These calculated values have been blurred a little, so none is exact.

According to approximate r2SCAN meta-GGA, the upper bound on the migration barrier (in all three dimensions) for migration of the S_O–V_O pair in trigonal La2O3 (P-3m1, hexagonal, q = +2) equals about 1.91 eV.
For Fm-3m Li2O(111) covered by R-3m AgInO2(11-20), approximate r2SCAN+rVV10 with HSE06 band edges gives the conduction offset (film less substrate) as about -4.31 eV.
For monolayer HfNI stacked on monolayer HfNCl, approximate r2SCAN+rVV10 with HSE06 band edges gives the electron barrier from the lower sheet into the upper as 0.18 eV.
With approximate HSE06 hybrid DFT, the binding energy (positive if they attract) (In_Zn(+1) + v_Zn(-2) → In_Zn–v_Zn(-1)) for In at the Zn position paired with a Zn-site vacancy in OZn is about 1.04 eV.
The entry for the In0.5Al0.5P/In0.5Ga0.5P(001) heterostructure with an interfacial P atom replaced by Te (1.55 x 10^14 cm^-2) records the approximate HSE06 hybrid DFT segregation energy (from the interior of In0.5Al0.5P) as about -0.12 eV.
We consider monolayer PdS2 on TiSe2, for which the approximate r2SCAN+rVV10 unrelaxed work of separation is 0.02 J/m².
With exchange and correlation described by approximate HSE06 hybrid DFT, the transition level above valence band (+1/0) for Si at the In position paired with Zn at the In position in bixbyite In2O3 is about 1.1 eV.
The table lists the approximate r2SCAN (VASP, relaxed, spin orbit: False) segregation energy from the bulk for Sb for Si in the film (site 10, with 7 Ti and 1 Si as neighbours) at a contact of amorphous Ti0.50Si0.50 on Si, sample 27 as about -0.62 eV.
With exchange and correlation described by approximate r2SCAN meta-GGA, the metastable transition level above valence band (+5/+4) for C at the O position paired with H in an interstitial position in ferroelectric orthorhombic HfO2 (remark: C_O–H_i(+5) may not be converged) is about 2.37 eV.
What does approximate r2SCAN with HSE06 band edges give for the electron barrier of Hf3Rh5 on Si(111) (remark: this method failed its lab check)? 0.64 eV.
As for Tl substituting for Ge or Si at the Si0.5Ge0.5/Si(001) heterointerface (1.69 x 10^14 cm^-2) (remark: the alloy is an ordered stand-in), the segregation energy (from the interior of Si0.5Ge0.5) with approximate r2SCAN meta-GGA comes out at 0.06 eV.
Our approximate dielectric-dependent hybrid with spin–orbit coupling estimate of the hole barrier from the first layer into the second for the interface of NaTaO3 with KNbO3 grown on KNbO3(001) is -0.2 eV.
For La on Hf's site next to N on O's site in monoclinic HfO2 (P21/c) (remark: La_Hf–N_O(+1) has rearranged away from the named sites; the host may rearrange around La_Hf–N_O(+1); La_Hf–N_O(0) has rearranged away from the named sites; the host may rearrange around La_Hf–N_O(0)), approximate HSE06 hybrid DFT gives the transition level below conduction band (+1/0) as about 3.7 eV.
The short answer is that the approximate HSE06 hybrid DFT segregation energy (from the interior of Si) for lead substituted for germanium or silicon at the interface of Ge grown on Si(001) (1.69 x 10^14 cm^-2) is about -0.14 eV.
Method: approximate r2SCAN meta-GGA; property: top of the highest hop in which the guest moves; structure: migration of the Sb_Si–V_Si pair in cubic CSi (F-43m, 3C, q = 0, unpaired electrons: 1); value: 3.5 eV.
For reference, the approximate r2SCAN+rVV10 with HSE06 band edges electron barrier for Pm-3m Ca3SnO(110) covered by R-3m As(0001) (remark: this method failed a lab check: a barrier's change between two metals on one substrate) is about 0.55 eV.
When MgS0.9375Te0.0625/ZnSe on ZnSe(001) is treated with approximate HSE06 with spin–orbit coupling, the electron barrier from the first layer into the second is about -0.3 eV.
